Estimated by a model fitted to DFT

Calculations on a nearest-neighbor Be$_\text{Hf}$–N$_\text{O}$ pair in hafnium oxide (Pca2$_{1}$, #29) with ML-estimated HSE06 hybrid DFT (remark: shallow levels aren't counted) yield a (+/0) thermodynamic transition level above the valence band edge of 2.51 eV.

With ML-predicted HSE06 hybrid DFT, we obtain for a nearest-neighbor Mn$_\text{Si}$–Cl$_\text{i}$ pair in c-silicon a pair binding energy (isolated defects minus complex) for (Mn$_\text{Si}$–Cl$_\text{i}$)$^{2+}$ formed from Mn$_\text{Si}^{+}$ + Cl$_\text{i}^{+}$ of 0.58 eV.

With ML-estimated HSE06 hybrid DFT, we obtain for a nearest-neighbor v$_\text{O}$–Be$_\text{i}$ pair in alpha-quartz silica (P3$_{2}$21, #154) a pair binding energy (isolated defects minus complex) for Fermi energy at the valence band edge of -2.5 eV.

Calculations on a nearest-neighbor Fe$_\text{In}$–Zn$_\text{In}$ pair in bixbyite indium oxide (Ia$\bar{3}$, #206) with ML-estimated HSE06 hybrid DFT yield a pair binding energy (isolated defects minus complex) for neutral pair from neutral constituents of 0.45 eV.